{"compound": "hexagonal MoFe6Ga", "space_group": "P-6m2", "method": "ML-r²SCAN", "G [GPa]": 71}
{"compound": "orthorhombic Bi3AgO7", "space_group": "C222_1", "method": "ML-r²SCAN", "ΔEf [eV per atom]": -0.9}